ML-DFT (r2SCAN) gives B5 Be6 Cs1 K2 O15 [#5] a conduction-band effective mass of 0.6 mₑ.